Q: What does ML-r2SCAN with HSE06 band edges give for Be on F-terminated diamond(111) (remark: this method failed a lab check)?
A: The electron barrier is 0.63 eV.

Q: What does ML-r2SCAN meta-GGA give for In in Al at 900 K?
A: The free energy of segregation to grain boundaries is -0.49 eV.

Q: What does ML-r2SCAN meta-GGA give for MgCd2ZnSb4 (Pc) (temperature: 300)?
A: The mean lattice thermal conductivity with one isotope of each element at 300 K by the Boltzmann equation in r2SCAN is 1.03 W/(m K).

Q: What does ML-r2SCAN meta-GGA give for a (1 0 0) slab of monoclinic RhP2 (rhodium diphosphide) (C2/c, No. 15) (from the bulk band edges)?
A: The ionization energy is 5.30 eV.

Q: What does ML-r2SCAN meta-GGA give for a neutral Ca vacancy in CaRh3Be (P4/mmm) (Ca-rich)?
A: The formation energy is 3.62 eV.

Q: What does ML-GW (G0W0 from r2SCAN) give for tetragonal BaCdGeS4 (I-4, No. 82)?
A: The estimated band gap is 4.03 eV.

Q: What does ML-r2SCAN meta-GGA give for cubic Cd2TiO4 (Fd-3m, No. 227)?
A: The mean electron effective mass is 0.46 m_e.

Q: What does ML-r2SCAN+rVV10 with HSE06 band edges give for a V3B4(001) [Immm] contact on BaSiN2(010) [Cmce] (remark: this method failed a lab check)?
A: The electron barrier is 2.26 eV.

Task: estimate the ML-r2SCAN+rVV10 result for LaS(100) [Fm-3m] on MnO2(100) [P4_2/mnm] (remark: this method failed a lab check).
Answer: work of separation 3.32 J/m²

Q: What does ML-r2SCAN+rVV10 give for Ni(111)/WSi2(101) (molybdenum disilicide type) (remark: this method failed a lab check)?
A: The work of separation is 4.28 J/m².

Q: What does ML-r2SCAN meta-GGA give for Mn5Cu4Al (P4/mmm)?
A: The shear modulus is 55 GPa.

Q: What does ML-r2SCAN+rVV10 give for orthorhombic ZnAl2GeSe6 (Fdd2, No. 43)?
A: The hole mass is 1.53 m_e.